1. La$_{10}$S$_{19}$ (space group P4$_{2}$/n, No. 86): ML-r2SCAN meta-GGA estimated band gap 1.0 eV
2. amorphous Sb19Ge26Te55: ML-r²SCAN+rVV10 (remark: a learned potential made the glass) energy of formation 0.0 eV/atom
3. ZrPt2O7 (space group Pnna): ML-r²SCAN+rVV10 ΔH$_{f}$ -1.4 eV/atom
4. BaAu$_{2}$O$_{4}$ (space group I4$_{1}$/a, No. 88), vacancy on the O sublattice: ML-r²SCAN with HSE06 band edges (remark: further charges may be stable) (−1/0) charge transition level above the VBM 2.2 eV
5. Li$_{8}$AmO$_{6}$ (space group R$\bar{3}$, No. 148): ML-r2SCAN meta-GGA electron band mass 16 m₀
6. CuPd(110) on Re-ended ReB2(0001) (rhenium diboride structure): ML-r²SCAN+rVV10 (remark: this method failed a lab check) separation work 4.4 J/m²
7. a-Co–C–H (42 at.% Co, 19 at.% C and 39 at.% H, 1.384 g/cc): ML-r²SCAN+rVV10 (remark: a learned potential made the glass) modulus of elasticity in tension 74 GPa
8. As$_{4}$MnU$_{3}$O$_{12}$ (space group P1, No. 1): ML-r²SCAN+U electron band mass 15 m₀
9. β-Al1.5Ga0.5O3/β-AlIn0.25Ga0.75O3 on β-Al0.25In0.5Ga1.25O3(010): an ML model of a dielectric-dependent hybrid + SOC (remark: this method failed a lab check) ΔE$_{c}$ (β-AlIn$_{0.25}$Ga$_{0.75}$O$_{3}$ relative to β-Al$_{1.5}$Ga$_{0.5}$O$_{3}$) -0.7 eV
10. (11$\bar{2}$6) HoMg$_{2}$Co$_{9}$ surface (space group R$\bar{3}$m, No. 166): ML-r2SCAN meta-GGA work function Φ 3.9 eV
11. Ca$_{2}$In contact on SiGe(110): ML-r²SCAN with HSE06 band edges (remark: this method failed a lab check) Schottky barrier to the conduction band 0.7 eV
12. TiPt8 on AlSb(001): ML-r2SCAN meta-GGA specific interface energy γ$_{i}$ -1.2 J/m²
13. a-Dy$_{0.8}$Ga$_{0.2}$O$_{1.29}$N$_{0.14}$ on gallium nitride: ML-r²SCAN with hybrid band edges (remark: a learned potential made the glass; this method failed a lab check; 4f levels left out) electron injection barrier 1.2 eV
14. (112) PrPdSi$_{2}$ surface (space group P4/nmm, No. 129): ML-RPBE RPBE adsorption energy of H -0.3 eV
15. ZrUHgCl$_{6}$ (space group P1, No. 1): ML-r²SCAN+rVV10 ΔH$_{f}$ -1.9 eV/atom
16. MgGaH$_{5}$ (space group Pnma, No. 62): ML-HSE06 hybrid DFT estimated band gap 4.9 eV